Estimates for ideal, clean interfaces

P42/mnm GeO2(110) on Fm-3m SnF3(110) was studied in ML-predicted r²SCAN+rVV10, where its work of separation equals 0.88 J/m^2.
Within ML-predicted r²SCAN+rVV10, cubic MgS (100)/monoclinic YNbO4 (010) is found to have a work of separation of 1.25 J/m^2.
rhombohedral Ga2O3 (10-11)/orthorhombic CaSO4 (010) was studied in ML-predicted r²SCAN+rVV10, where its work of separation equals 0.56 J/m^2.
R-3m CuRhO2(01-12) on P42/ncm AuBr(001) was studied in ML-predicted r²SCAN+rVV10, where its work of separation equals 0.47 J/m^2.